Estimates, from a fitted model

For each compound: ML-estimated linear coefficient of thermal expansion [10⁻⁶/K]; ML-estimated bulk modulus K [GPa]; ML-estimated shear modulus [GPa]
Al₂.₀₁SiO₅.₀₃F₀.₉₇H₀.₄₃ (#62) | 7.1 159 100
Ti₀.₉₉Ge₀.₀₁ZrF₆.₅ | 0.8 54 31
BiGdO₃ | 11.1 86 43
Ca₄P₆CO₂₁ | 14.2 66 33
Mo0.3Re0.7 | 6.9 337 130
Cu₆Ge₅ | 16.9 107 45
BSe₃Tm | 11.1 50 23
Fe₇Si₃ | 11.6 190 110
Ce0.96Er0.04 (Fm-3m) | 7.3 21.3 13
Sn₂NO₄ | 9.6 116 50
AlIn6Mn10 (P3221) | 18.6 78 45
Br₆N₆ | 41.5 7.5 4.3
PdPr₂SrO₅ | 10.5 132 63
Zr₂DySbS₈ | 10.4 45.1 24
Sn₀.₀₈Ti₀.₉₂O₂ | 7.5 203 100
NdAl₁.₄₅Si₀.₅₅ | 11.6 78 56
PbMgCa₃O₆ | 12.2 116 64
Ba3N2 | 16.0 36.7 14
Nb0.3Ta0.7Al1.99 | 10.0 140 90
Fe0.9Mn0.1 | 12.3 142 78
Sr2Ca2Sb2O | 16.2 48.7 32
Ga₆P | 14.8 59 36
Rb2Ge2O5 | 16.2 40.1 20
C₀.₉₈Au₀.₀₂ | 5.1 155 130